Estimated by a model fitted to DFT

We ran ML-predicted r²SCAN+rVV10 on Pm-3n V3Sn(100) on Fm-3m HgF2(100) (remark: this method failed a lab check: work of separation) and found that its work of separation is 3.5 J/m².

When R-3m Bi2Te2Se(0001) on R-3m RbSmS2(0001) is calculated with ML-predicted r²SCAN+rVV10, the work of separation is 0.2 J/m².

When hexagonal YGa₂(10-11)/tetragonal Zr₃Te(110) is calculated with ML-predicted r²SCAN+rVV10, the work of separation is 3 J/m².

When monoclinic LuNbO₄(010)/hexagonal Li₃As(0001) is calculated with ML-predicted r²SCAN+rVV10, the work of separation is 0.7 J/m².

When rhombohedral LaCuO₃(10-14)/perovskite YScO₃(001) is calculated with ML-predicted r²SCAN+rVV10 (remark: this method failed a lab check: work of separation), the work of separation is 2.9 J/m².

We ran ML-predicted r²SCAN+rVV10 on monoclinic ZrS₃(001)/rhombohedral NaYS₂(10-14) and found that its work of separation is 0.3 J/m².

We ran ML-predicted r²SCAN+rVV10 on CsCl-type SmRh(111)/cubic Rb₂PbCl₆(111) (remark: this method failed a lab check: work of separation) and found that its work of separation is 2.5 J/m².

We ran ML-predicted r²SCAN+rVV10 on rhombohedral HgIn(10-14)/orthorhombic Fe₃Al₂Si₄(001) and found that its work of separation is 2.2 J/m².

We ran ML-predicted r²SCAN+rVV10 on hexagonal Ta₃AlC₂(0001)/trigonal MgBr₂(0001) (remark: this method failed a lab check: work of separation) and found that its work of separation is 0.2 J/m².

When P63/mmc Zn(0001) on R-3m RbHoO2(0001) is calculated with ML-predicted r²SCAN+rVV10 (remark: this method failed a lab check: work of separation), the work of separation is 0.4 J/m².

We ran ML-predicted r²SCAN+rVV10 on Fm-3m LaSb(100) on Im-3m W(110) and found that its work of separation is 2.4 J/m².

When hexagonal Nb₂AlC(0001)/trigonal IrGe₄(0001) is calculated with ML-predicted r²SCAN+rVV10, the work of separation is 4.2 J/m².